Task: estimate the ML-r²SCAN+U result for C6 Fe1 Mg2 O18 Sr3 in P-1, No. 2.
Answer: vibrational free energy (600 K) 3 meV/atom